compound, space group, system, functional, remark, result
MgO2Li2, "P212121, No. 19", -, ML-HSE06, -, ε_inf 2.7
NbSe2/1L PdS2 contact, -, -, ML-r²SCAN+rVV10, -, unrelaxed work of separation W_sep 0.3 J/m2
orthorhombic Sr3Sn2O7(100) covered by defect chalcopyrite ZnAl2Te4(001), -, -, ML-r²SCAN+rVV10 with HSE06 band edges, -, band offset VBM(ZnAl2Te4) − VBM(Sr3Sn2O7) 2.5 eV
amorphous Sr68La25Si7 oxide, -, -, ML-r²SCAN, a learned potential made the glass, formation energy E_f -3.0 eV per atom
AlCd/a-Al2O3, -, -, ML-r²SCAN, a learned potential made the glass; this method failed a lab check, effective work function (EWF) 3.7 eV
Pb2NaIO6, "P21/c, No. 14", -, ML-HSE06, -, ε_inf 4.3
ZnTiO3(0001) covered by Cr(110), -, -, ML-r²SCAN+rVV10, this method failed a lab check, interface separation energy 1.5 J/m2
PdBi2Sr9Ba18, "P1, No. 1", -, ML-r²SCAN, -, bare plasma frequency ωpl 0.9 eV
AgGaTeS, Cc, Bi on S's site, "an ML model of the study of a defect (r²SCAN+rVV10, against HSE06's band edges)", further charges may be stable, E_f(defect) at EF = (EV + EC)/2 for the most favorable chemical potentials 1.5 eV
GeIr4, "I41/a, No. 88", -, ML-HSE06, -, estimated E_gap 0.0 eV
6H-SiC(0001) contacted by Ni2Ga3, -, -, ML-r²SCAN with HSE06 band edges, this method failed a lab check, n-type SBH 1.1 eV
VSrPrO5, "P21/c, No. 14", missing praseodymium atom, ML-HSE06, further charges may be stable; 4f levels left out, trap level Et − Ev (0/+1) 1.4 eV